Neural-network predictions for real and hypothetical materials (not calculations).

Within ML-DFT-r2SCAN, the (10$\bar{1}$0) face of CaCu$_5$ in P6/mmm is found to have a surface energy σ of 1.3 J/m².
Within ML-DFT-r2SCAN, the S impurity in Ni at T = 650 K is found to have an intergranular segregation free energy of -1.2 eV.
Within ML-DFT-r2SCAN, Pt$_3$Ir/HfO$_2$, interfacial oxygen 4.5 nm⁻² (remark: a learned potential made the glass) is found to have an unrelaxed W$_{ad}$ of 2.1 J/m².
The (100) face of ZrAlGa$_2$ in P4/mmm was studied in ML-DFT-r2SCAN, where its surface energy σ equals 1.1 J/m².
Within ML-DFT-r2SCAN, the (211) face of Te$_7$W$_8$SeO$_{24}$ in Pm$\bar{3}$m is found to have a work function of 5.0 eV.
Within ML-DD-r2SCANH with spin-orbit coupling, ordered Ca$_2$Al$_{0.25}$Ga$_{0.75}$AsO$_6$ in Pnma is found to have an estimated electronic band gap of 5.2 eV.
Within ML-r2SCAN+U, CrNb$_2$O$_6$ in P4$_2$/mnm is found to have an effective mass of electrons of 1.6 m_e.
The (010) face of C$_{13}$H$_{13}$N$_3$O in Pc was studied in ML-DFT-r2SCAN, where its ionization energy equals 5.1 eV.
CuHf on amorphous Al2O3 was studied in ML-DFT-r2SCAN (remark: a learned potential made the glass), where its unrelaxed W$_{ad}$ equals 2.9 J/m².
Within ML-r2SCAN with hybrid band edges, amorphous Nb0.9Ge0.1O2.45 on GaN (remark: a learned potential made the glass; this method failed a lab check) is found to have a CBM of Nb$_{0.9}$Ge$_{0.1}$O$_{2.45}$ relative to GaN of 0.8 eV.
Within an ML model of a learned potential, amorphous Ge62Mg38 oxide is found to have a mass density (ρ) of 3.5 g/cm³.
amorphous Sn79Ga14As7 oxide was studied in ML-DFT-r2SCAN (remark: a learned potential made the glass), where its total dielectric constant (electronic + ionic) equals 14.
A vacant S site (Va$_{\mathrm{S}}$) in Ag$_2$HgSiS$_4$ in I$\bar{4}$2m (in the growth that favours it most) was studied in ML-r2SCAN with HSE06 band edges (remark: further charges may be stable), where its formation energy ΔE$_f$ with the Fermi level at the center of the bandgap equals 1.3 eV.
Within ML-r2SCAN+rVV10, amorphous Cu41Hf36Y23 oxide (remark: a learned potential made the glass) is found to have a formation energy E$_f$ of -3.0 eV/atom.
amorphous B70N30 at 3.021 g/cm³ was studied in ML-r2SCAN+rVV10 (remark: a learned potential made the glass), where its formation energy E$_f$ equals -0.4 eV/atom.
P-3m1 MgO2H2(0001) on R-3m RbLuS2(10-14), fit 3 was studied in ML-r2SCAN+rVV10 (remark: this method failed a lab check), where its work of interfacial separation equals 0.4 J/m².
Pnma Sb2Se3(100) on Pm-3m KAu(110) was studied in ML-r2SCAN+rVV10 with HSE06 band edges, where its VBM of Sb$_2$Se$_3$ relative to KAu equals -1.3 eV.
Ra$_3$InBiO$_6$ in I4/mmm was studied in an ML model of a calculation of effective masses (r2SCAN on HSE06's structure, without spin-orbit coupling), where its average hole effective mass equals 0.6 m_e.
IrAg$_4$Zn$_5$ in P4/mmm was studied in ML-DFT-r2SCAN, where its formation energy equals -0.1 eV/atom.
K$_2$Te(111) (Fm$\bar{3}$m) with an In(001) (I4/mmm) overlayer was studied in ML-r2SCAN+rVV10 with HSE06 band edges (remark: this method failed a lab check), where its Φ$_{Bn}$ equals 0.9 eV.
C$_{28}$H$_{22}$CuN$_4$O$_6$ in P$\bar{1}$ was studied in ML-DFT-HSE06, where its estimated electronic band gap equals 3.4 eV.
Within ML-r2SCAN+rVV10, Li2HgBr4 in I-4 is found to have an estimated electronic band gap of 2.8 eV.
Ba$_2$TiO$_4$ in P6$_2$22 was studied in ML-GW (G0W0 from r2SCAN), where its estimated electronic band gap equals 5.6 eV.
N on Bi's site in BiAlN2 in I-42d was studied in ML-r2SCAN with HSE06 band edges (remark: further charges may be stable), where its ε(0/-) − E$_v$ equals 1.2 eV.
a stack of two PtI$_4$ monolayers was studied in ML-r2SCAN+rVV10 (remark: this method failed a lab check), where its interlayer separation energy equals 0.27 J/m².
ZnSnAs$_2$O$_7$ in P$\bar{1}$ was studied in ML-DFT-r2SCAN, where its direction-averaged phonon thermal conductivity of the isotopically pure crystal at 300 K from the Boltzmann transport equation with r2SCAN equals 1.4 W m⁻¹ K⁻¹.
melt-quenched amorphous Si$_{38.2}$Ca$_{3.8}$O$_{13.9}$N$_{44.1}$ was studied in ML-r2SCAN with HSE06's shift (remark: a learned potential made the glass; this method failed a lab check), where its estimated Tauc gap equals 4.8 eV.
LiBa$_3$UO$_6$ in R$\bar{3}$c was studied in ML-DFT-r2SCAN, where its ε$_∞$ equals 4.0.
(Mo,In)O$_x$-inserted amorphous SiO$_2$/HfO$_2$ at a cation dose of 3.6×10¹⁴ cm⁻² (50% Mo, 50% In) was studied in ML-DFT-r2SCAN (remark: a learned potential made the glass; this method failed a lab check; the HfO2 is largely crystalline), where its threshold-voltage change (ΔV$_{TH}$) equals -0.19 V.
A Fe interstitial defect (Fe$_{\mathrm{i}}$) in Cu$_2$CdSnTe$_3$Se in Cm was studied in an ML model of the study of a defect (r2SCAN+rVV10, against HSE06's band edges) (remark: further charges may be stable), where its defect formation energy at mid-gap under the most favorable growth conditions equals 1.9 eV.
The (100) face of C$_{17}$H$_{15}$BrOS in P2$_1$ was studied in ML-r2SCAN+rVV10, where its surface energy σ equals 0.1 J/m².
Within ML-DFT-HSE06, Sr4P6N12S in I-43m is found to have an ε$_∞$ of 3.7.